Approximate values from a learned model (not first-principles results)

formula	symmetry	theory	static permittivity
La2Cs2O2SeS	P4mm, tetragonal	ML-DFT-r2SCAN	15.3